# Learned estimates of DFT results for possibly hypothetical materials

Calculations on Fe3Si2Ge9Au4 [Pbcn] with ML-r2SCAN yield a plasma frequency of 2.2 eV.

Calculations on the (111) face of nickel platinum silicide (Ni2PtSi) [P4/mmm] with ML-r²SCAN+rVV10 yield a work function φ of 5.2 eV.

With ML-r2SCAN, we obtain for the (010) face of C22H10Cl4N2 [P-1] a γ_surf of 0.0 J m⁻².

Calculations on copper palladium selenide (CuPd2Se2) [Ibam] with ML-r2SCAN yield a plasma frequency of 3.5 eV.

Calculations on non-crystalline Si0.68Sr0.25Ta0.07O0.99N0.53 with an ML model of a learned potential yield a mass per unit volume of 3.6 g/cm³.

With ML-r²SCAN and r²SCAN+rVV10, we obtain for C14H8N2O6U [P-1] an εs of 5.0.

With ML-r2SCAN, we obtain for LaAg4Zn2Al [R-3m] a plasma frequency of 5.3 eV.

With ML-r²SCAN with HSE06's shift, we obtain for non-crystalline Ta2O5/La2O3-doped HfO2 (12.3 mol% Ta2O5 and 10.4 mol% La2O3) (remark: a learned potential made the glass; this method failed a lab check) an estimated Tauc gap energy ET of 5.1 eV.

Calculations on cesium calcium antimonide (CsCaSb) [P4/nmm] with ML-r2SCAN yield an average lattice thermal conductivity κL at 300 K without isotope scattering (Boltzmann transport equation, r2SCAN) of 1.4 W/(m·K).

Calculations on NiP3 on c-BN(110) with ML-r²SCAN with HSE06 band edges (remark: this method failed a lab check) yield a Schottky barrier height for electrons of 2.8 eV.

With ML-HSE06, we obtain for Li on Zn's site in Zn3BeTe4 [I-42m] (remark: further charges may be stable) a (0/−) acceptor level above the valence band of 0.0 eV.

Calculations on Cl substituting for S (Cl_{S}) in Ag4P2S7 [C2/c] with ML-HSE06 (remark: further charges may be stable) yield a (+/0) donor level above the valence band of 1.4 eV.